Estimated by a model fitted to DFT

At the ML-predicted r²SCAN+rVV10 level, Hf(0001) on top of MoC(10−11) (remark: this method has passed no lab check, and failed one on pairs that react) shows a work of interfacial separation per unit area of 4.57 J/m^2.

According to ML-predicted r²SCAN+rVV10, a film of CuCl(110) on SrN6(001) has an interface separation energy of 0.44 J/m^2.

At the ML-predicted r²SCAN+rVV10 level, a film of Ni5Ge3(100) on HfRu(100) shows an interface separation energy of 4.86 J/m^2.

According to ML-predicted r²SCAN+rVV10, Cmc21 MoP2(010) on P63/mmc Ta2GaC(0001) has an interface separation energy of 3.51 J/m^2.